Estimates from a network trained on simulations (not simulated directly):

ML-r²SCAN predicts that hexagonal Sc4GaSnC2 (P-6m2) has a bulk modulus of 99 GPa.

ML-r2SCAN+U predicts that tetragonal ScNO(PO4)2 (P4/ncc) has a bulk modulus of 50.4 GPa.

ML-r²SCAN gives monoclinic Mg2CoBi3O6F3 (P21/m) a bulk modulus of 80 GPa.

ML-r2SCAN+rVV10 gives hexagonal In2Si4O9 (P63/m) a bulk modulus of 72 GPa.

ML-r²SCAN gives rhombohedral VPPt6O12 (R-3m) a bulk modulus of 211 GPa.

ML-r2SCAN+U predicts that cubic Cs2CdVBr6 (Fm-3m) has a bulk modulus of 29.7 GPa.

ML-r2SCAN+D4 gives rhombohedral Zr4C3 (R-3m) a bulk modulus of 158 GPa.

ML-r2SCAN+rVV10 predicts that Sc2Ge (Pnma) has a bulk modulus of 84 GPa.